Estimated by a model fitted to DFT

Formula & System & Functional & Remark & Result \\
\hline
β-Ga2O3 & Be replacing a Ga atom paired with interstitial Cl & ML-estimated HSE06 & - & charge-conserving binding energy for Be_Ga(0) + Cl_i(+1) → Be_Ga–Cl_i(+1) 1.03 eV \\
wurtzite AlN & complex of molybdenum on the aluminum site and zinc replacing an aluminum atom & ML-HSE06 & shallow levels aren't counted & ε(-1/-2) referenced to the valence band edge 5.21 eV \\